Estimates from a network trained on simulations for known or invented materials (not first-principles results):

We ran ML-r²SCAN+U on CuMgO2 in C2/m, monoclinic (T/K = 300) and found that its isotopically pure lattice thermal conductivity is 22.9 W/mK.

When ordered Sn0.6Ge0.4Se0.25S0.75 in Pm, monoclinic is calculated with ML-r²SCAN+rVV10, the average lattice thermal conductivity κ_L at 300 K without isotope scattering (Boltzmann transport equation, r2SCAN) is 1.33 W/mK.

We ran ML-r²SCAN+rVV10 on Al2As4SnZn in I-42m, tetragonal (T/K = 300) and found that its isotopically pure lattice thermal conductivity is 26.0 W/mK.

When HfO6SrTe in P312, trigonal is calculated with ML-r²SCAN, the average lattice thermal conductivity κ_L at 300 K without isotope scattering (Boltzmann transport equation, r2SCAN) is 5.8 W/mK.

When Sr2Bi2O5 in P21/m (at 300 K) is calculated with ML-r²SCAN, the isotopically pure lattice thermal conductivity is 3.19 W/mK.

We ran ML-r²SCAN+rVV10 on Li3PaS4 in P2/c and found that its average lattice thermal conductivity κ_L at 300 K without isotope scattering (Boltzmann transport equation, r2SCAN) is 1.78 W/mK.

When RePd2RuF12 in R-3 (at 300 K) is calculated with ML-r²SCAN, the isotopically pure lattice thermal conductivity is 3.4 W/mK.

We ran ML-r²SCAN+rVV10 on ITeY in R3, rhombohedral (temperature: 300) and found that its average lattice thermal conductivity κ_L at 300 K without isotope scattering (Boltzmann transport equation, r2SCAN) is 1.57 W/mK.

We ran ML-r²SCAN+U on Ba3MnO9Sn2 in P-3m1, trigonal (T/K = 300) and found that its isotopically pure lattice thermal conductivity is 7.0 W/mK.

When Sr2MgCdAs2Se in P2/m (temperature: 300) is calculated with ML-r²SCAN, the average lattice thermal conductivity κ_L at 300 K without isotope scattering (Boltzmann transport equation, r2SCAN) is 2.48 W/mK.

We ran ML-r²SCAN+rVV10 on As2GeIn4Te in I-42m, tetragonal and found that its average lattice thermal conductivity κ_L at 300 K without isotope scattering (Boltzmann transport equation, r2SCAN) is 8.6 W/mK.

We ran ML-r²SCAN+rVV10 on La4Pr3S12Sc in Pnma, orthorhombic (T/K = 300) and found that its isotopically pure lattice thermal conductivity is 1.63 W/mK.